crystal & symmetry & system & theory & remark & result \\
\hline
tetragonal Ni$_{3}$P(110) on orthorhombic Ca$_{2}$Ga$_{2}$O$_{5}$(010) & - & - & ML-r2SCAN+rVV10 with HSE06 band edges & this method failed a lab check & Schottky barrier Φ$_{n}$ 1.25 eV \\
Si(100)–IrSn interface, with interfacial S & - & - & ML-r2SCAN with HSE06 band edges & this method failed a lab check & Schottky barrier Φ$_{n}$ 0.52 eV \\
hexagonal CuS(0001) on trigonal Mg$_{3}$Nb$_{6}$O$_{11}$(01$\bar{1}$2) & - & - & ML-r2SCAN+rVV10 with HSE06 band edges & this method failed a lab check & Schottky barrier Φ$_{n}$ 0.57 eV \\
RuMo$_{2}$Se$_{4}$ & P$\bar{1}$ & $\mathrm{As_{Se}}$, growth conditions giving the lowest defect formation energy & ML-r2SCAN with HSE06 band edges & further charges may be stable & defect formation energy E^f for a mid-gap Fermi level 0.72 eV \\
Y$_{3}$Nb/a-Al$_{2}$O$_{3}$ interface & - & - & ML-r2SCAN & a learned potential made the glass & work of adhesion W$_{ad}$ for rigid separation 3.91 J/m^2 \\
HfMgCo$_{12}$Rh$_{10}$ & P4mm & Mg_Rh–Rh_Mg double antisite, charge: 0 & ML-r2SCAN & - & site-exchange energy for two neighboring atoms 0.07 eV \\
V$_{6}$S & P$\bar{1}$ & neutral $\mathrm{Va_{V}}$, at the V-rich extreme & ML-r2SCAN & - & E$_{f}$ 2.00 eV \\
BaZrN$_{2}$ & P4/nmm & $\mathrm{C_{N}}$ & ML-HSE06 & further charges may be stable & trap level E$_{t}$ − E$_{v}$ (−/0) 0.78 eV \\
Sb$_{2}$AsS$_{2}$ (2 0 $\bar{1}$) surface & C2/m & - & ML-r2SCAN & - & ionization energy 4.51 eV \\
Mg4Cd8HgTe2S15 & C2/c & (10-1) surface, from the bulk band edges & ML-r2SCAN+rVV10 & - & ionization energy 5.39 eV \\
YF$_{4}$N$_{3}$ & P6$_{3}$/mmc & - & ML-HSE06 & - & predicted bandgap 7.10 eV \\
C22H18F4I2N2Se2 & P-1 & - & ML-r2SCAN+rVV10 & - & effective mass of electrons 4.5 m_0 \\
amorphous silicon titanium oxynitride (Si$_{0.7}$Ti$_{0.3}$O$_{0.615}$N$_{0.923}$) & - & - & ML-r2SCAN & a learned potential made the glass & static dielectric constant ε$_{0}$ 11.6 \\
La$_{2}$GaPt$_{3}$Sn$_{4}$ & P$\bar{4}$m2 & - & ML-r2SCAN & - & formation energy from the elements -0.87 eV per atom \\
NdRu2P2 & P4/nmm & (101) surface & ML-r2SCAN & - & vacuum work function 3.43 eV \\
CsCl-type LiTl(100) grown on orthorhombic Te$_{2}$SO$_{7}$(010) & - & - & ML-r2SCAN+rVV10 & this method failed a lab check & work of separation (WoS) 1.25 J/m^2 \\